- rhombohedral Ga2O3(0001) covered by tetragonal Ta2Si(112): ML-r2SCAN+rVV10 (remark: this method failed a lab check) interface separation energy 2.52 J m-2
- Be3Mn4Ge3O12Se (space group P-43n, No. 218): ML-r2SCAN+U (remark: without LO-TO splitting) maximum zone-center phonon frequency (no LO-TO splitting) 868 1/cm
- orthorhombic GeSe(001)/tetragonal CuGaS2(101): ML-r2SCAN+rVV10 with HSE06 band edges valence band offset Ev(GeSe) − Ev(CuGaS2) 0.48 eV
- Pb31CoSe32 (space group C2/m), (131) surface: ML-r2SCAN meta-GGA surface energy σ 0.28 J m-2
- La17Sc15O48 (space group P-1), La migration by the interstitial mechanism, charge: 2, path: the easiest: ML-r2SCAN on a learned potential's paths migration barrier 1.42 eV
- amorphous Si68Fe32 oxynitride with 26% N: ML-r2SCAN meta-GGA (remark: a learned potential made the glass) formation energy -2.20 eV/atom
- Pb14CoMnO16 (space group C2/c, No. 15), neutral Mn monovacancy (V_Mn), Mn-rich: ML-r2SCAN+U formation enthalpy 5.31 eV
- YRuGa4 (space group Pmma, No. 51): ML-r2SCAN meta-GGA bare plasma frequency ωpl 3.52 eV
- AgMgScSe3 (space group R3m): ML-r2SCAN meta-GGA hole effective mass 0.66 mₑ
- AgGeS2 (space group Pmn2_1, No. 31), (100) slab: ML-r2SCAN meta-GGA surface energy σ 0.26 J m-2
- Hf6GeSb2 (space group P-62m, No. 189), neutral Ge monovacancy (V_Ge), Ge-rich: ML-r2SCAN meta-GGA formation enthalpy 3.39 eV
- amorphous Ge19Si5Te66Se10: ML-r2SCAN+D3 (remark: a learned potential made the glass) formation energy 0.03 eV/atom
- Mn3ZnS2 (space group Immm, No. 71): ML-r2SCAN meta-GGA bulk modulus B 56 GPa
- amorphous Zr16Te32Se52: ML-r2SCAN meta-GGA (remark: a learned potential made the glass) static relative permittivity 21.8
- Ta14NbAl (space group Cmmm, No. 65): ML-r2SCAN meta-GGA formation energy from the elements -0.01 eV/atom
- amorphous GeSnO4 on GaN: ML-r2SCAN with hybrid band edges (remark: a learned potential made the glass; this method failed a lab check) electron barrier height -0.56 eV
- LiIO3 (space group Pna21), (100) surface: an ML model of the study of adsorption in HSE06 (starting from r2SCAN's structures) adsorption energy E_ads of NH3 calculated with the HSE06 hybrid functional -0.96 eV
- Tl2HfSi2O7 (space group P21/m): ML-r2SCAN meta-GGA electron effective mass m* 0.70 mₑ
- CuBe2CoO4 (space group P-31m): ML-r2SCAN+U electron effective mass m* 1.51 mₑ
- ZrGe–GaN interface: ML-r2SCAN with hybrid band edges (remark: a learned potential made the glass; this method failed a lab check) electron barrier height 0.76 eV
- VSn2 on α-Ga2O3(0001): ML-r2SCAN with HSE06 band edges (remark: this method failed a lab check) n-type SBH 1.11 eV
- Mg2Y on AlGaSb2(110): ML-r2SCAN meta-GGA energy per unit interface area -0.63 J m-2
- CuAu(101)/LaPO4(010) (monazite structure): ML-r2SCAN+rVV10 (remark: this method failed a lab check) work of interfacial separation per unit area 0.56 J m-2
- HfIrZn2 (space group Cmcm, No. 63), (010) slab: ML-RPBE RPBE ΔE_ads(*H) -0.08 eV